Machine-learning estimates, not calculations

ML-r²SCAN+rVV10 gives the PtAl(110)/AlGaAs2(100) [zincblende (110)] interface (remark: this method failed a lab check: work of separation) an ideal work of separation of 1.9 J m⁻².

ML-r²SCAN+rVV10 predicts that the Cu3Au(100)/LaCuO2(01-12) interface (remark: this method failed a lab check: work of separation) has an ideal work of separation of 1.27 J m⁻².

ML-r²SCAN+rVV10 gives the LaRu2(111)/hexagonal Co(10-11) interface an ideal work of separation of 3.18 J m⁻².

ML-r²SCAN+rVV10 gives the Lu(10-10)/CaCd2As2(0001) interface (remark: this method failed a lab check: work of separation) an ideal work of separation of 2.27 J m⁻².

ML-r²SCAN+rVV10 gives the Ru2Si(001)/Nb2GaC(0001) interface an ideal work of separation of 5.15 J m⁻².

ML-r²SCAN+rVV10 gives the interface between Rh(001) and Ta2O5(111) (remark: this method failed a lab check: a work of adhesion's change between two substrates) an ideal work of separation of 1.4 J m⁻².

ML-r²SCAN+rVV10 gives the Ca(111)/Cu3Au(111) interface an ideal work of separation of 2.29 J m⁻².

ML-r²SCAN+rVV10 gives the ScPdSb(110)/CrSi2(10-10) interface an ideal work of separation of 3.03 J m⁻².